A fitted model's guesses for known or invented materials:

We ran ML-r2SCAN meta-GGA on Ir2Hf3ScS2 (P3m1) and found that its imaginary part of the dielectric function at 633 nm is 13.

We ran ML-r2SCAN meta-GGA on YbH (Cmcm) and found that its imaginary part of the dielectric function at 633 nm is 7.

When Pt4Mg2LaBa (Pmna) is calculated with ML-r2SCAN meta-GGA, the imaginary part of the dielectric function at 633 nm is 17.

When B5CuAl4 (P4/mmm) is calculated with ML-r2SCAN meta-GGA, the imaginary part of the dielectric function at 633 nm is 17.

We ran ML-r2SCAN meta-GGA on La3Mg6Al4V6Sn2 (Pmmm) and found that its imaginary part of the dielectric function at 633 nm is 24.

We ran ML-r2SCAN meta-GGA on GaZr2Co2 (R-3m) and found that its imaginary part of the dielectric function at 633 nm is 23.

We ran ML-r2SCAN meta-GGA on Pr2CuGe2 (P4/mbm) and found that its imaginary part of the dielectric function at 633 nm is 18.

We ran ML-r2SCAN meta-GGA on AgMg3Se4 (Pm-3m) and found that its imaginary part of the dielectric function at 633 nm is 2.

When Ni2YLaC2As2 (P4mm) is calculated with ML-r2SCAN meta-GGA, the imaginary part of the dielectric function at 633 nm is 12.

When IrTa2Sc2 (I4/mmm) is calculated with ML-r2SCAN meta-GGA, the imaginary part of the dielectric function at 633 nm is 20.

We ran ML-r2SCAN meta-GGA on RhNi3Ca2Si4 (P-4m2) and found that its imaginary part of the dielectric function at 633 nm is 14.

When RhCo2YSi2 (Imma) is calculated with ML-r2SCAN meta-GGA, the imaginary part of the dielectric function at 633 nm is 19.

When La8MoW3C2N6 (Cmce) is calculated with ML-r2SCAN meta-GGA, the imaginary part of the dielectric function at 633 nm is 12.

We ran ML-r2SCAN meta-GGA on Zn2Sr2Ba (P4/mbm) and found that its imaginary part of the dielectric function at 633 nm is 9.

When Sn4AsSe3 (P6mm) is calculated with ML-r2SCAN+rVV10, the imaginary part of the dielectric function at 633 nm is 36.

We ran ML-r2SCAN meta-GGA on SnCu2AlTaSbO9 (P-31c) and found that its imaginary part of the dielectric function at 633 nm is 1.